Neural-network predictions for materials that may not exist.

[ML-PBEsol with spin–orbit coupling] Sc2ZrCu (P4/mmm): intrinsic resistivity at 300 K = 55 μΩ·cm
[ML-PBEsol with spin–orbit coupling] Li6PaPd8Rh3 (P21): intrinsic resistivity at 300 K = 34.7 μΩ·cm
[ML-DFT (r2SCAN)] Mn₄CoBi₄ (C2/m): intrinsic resistivity at 300 K = 52 μΩ·cm
[ML-DFT (r2SCAN)] Y₄Ru₂Pt (R-3m): intrinsic resistivity at 300 K = 22.2 μΩ·cm